At the ML-r2SCAN+rVV10 level, the WSSe monolayer (S side down)/Zr(10-10) interface shows a unrelaxed work of separation of 2.92 J/m².

At the ML-r2SCAN+rVV10 level, the (13-3) surface of Cu2GeTe3 [Cc] shows a surface energy of 0.51 J/m2.

According to ML-r2SCAN+rVV10, amorphous Ti41Ge33K20Si6 oxide (remark: a learned potential made the glass) has a formation energy of -2.62 eV/atom.

According to ML-r2SCAN, without spin-orbit coupling, over all directions, Cs<sub>9</sub>F<sub>11</sub>O<sub>12</sub>Te<sub>3</sub>Ti<sub>2</sub> [P-43m] has a mean electron mass of 1.28 m_e.

According to ML-r2SCAN, CuPbS<sub>3</sub>Y [Pnma] has a bulk modulus of 60 GPa.

According to ML-r2SCAN+rVV10 with HSE06 band edges, the hexagonal MoS<sub>2</sub>(0001)/cubic BaZrO<sub>3</sub>(100) heterojunction has a valence offset (film less substrate) of 0.73 eV.

According to ML-r2SCAN+rVV10 with HSE06 band edges, the α-MoB(001)/tetragonal LaOF(101) interface (remark: this method failed a lab check) has an electron barrier of 3.19 eV.

At the ML-r2SCAN+rVV10 level, amorphous Mg86Zr14 oxide (remark: a learned potential made the glass) shows a Young's modulus of 128 GPa.